These calculated values have been blurred a little, so none is exact

Formula	System	Functional	Remark	Result
low quartz (SiO2)	S_O-O_i	approximate HSE06	-	association energy for S_O[+1] + O_i[0] -> (S_O-O_i)[+1] (> 0 is attractive) 3.72 eV
β-Si3N4	Ge_Si-Mg_Si	approximate HSE06	Ge_Si–Mg_Si(-2) is lower with its parts further apart	association energy for Ge_Si[0] + Mg_Si[-2] -> (Ge_Si-Mg_Si)[-2] (> 0 is attractive) -0.21 eV